Rough figures, taken from calculations and perturbed at random

A vacancy of O next to interstitial H in HfO2 [Pca21] was studied in approximate DFT-HSE06 (remark: the atom fills the vacancy), where its (-/+) thermodynamic transition level above the valence band edge equals 5.19 eV.
Within approximate DFT-HSE06, the (B_{Si} + B_{Si}) complex in Si2N2O [Cmc2_1] is found to have a (2-/-) thermodynamic transition level above the valence band edge of 2.44 eV.
The (C_{O} + Cu_{i}) complex in alpha-Al2O3 [R-3c] was studied in approximate DFT-HSE06 (remark: C_O–Cu_i(+7) may not be converged; C_O–Cu_i(+5) can rearrange into a lower defect; C_O–Cu_i(+5) may not be converged; the host may rearrange around C_O–Cu_i(+5); the host may rearrange around C_O–Cu_i(+7); a level of C_O–Cu_i may be missing), where its (5+/7+) thermodynamic transition level above the valence band edge equals 0.51 eV.
The (In_{Ga} + N_{O}) complex in monoclinic Ga2O3 was studied in approximate DFT-HSE06, where its (-/0) thermodynamic transition level above the valence band edge equals 2.06 eV.
Within approximate DFT-HSE06, C on Si's site next to O on C's site in 4H-SiC [P63mc] is found to have a (0/+) thermodynamic transition level above the valence band edge of 2.3 eV.
La on Zr's site next to a vacancy of O in monoclinic ZrO2 [P21/c] was studied in approximate DFT-HSE06, where its (2-/-) thermodynamic transition level above the valence band edge equals 5.01 eV.
The (S_{O} + F_{i}) complex in alpha-quartz SiO2 [P3_221] was studied in approximate DFT-HSE06, where its (0/+) thermodynamic transition level above the valence band edge equals 2.65 eV.
The (Hf_{Al} + Zn_{Al}) complex in wurtzite AlN was studied in approximate DFT-HSE06, where its (0/+) thermodynamic transition level above the valence band edge equals 0.72 eV.
Within approximate DFT-HSE06, the (Be_{B} + V_{N}) complex in c-BN is found to have a (-/0) thermodynamic transition level above the valence band edge of 5.88 eV.
Be on Ga's site next to Ca on Ga's site in wurtzite GaN [P63mc] was studied in approximate DFT-HSE06 (remark: the host may rearrange around Be_Ga–Ca_Ga(+1)), where its (0/+) thermodynamic transition level above the valence band edge equals 0.51 eV.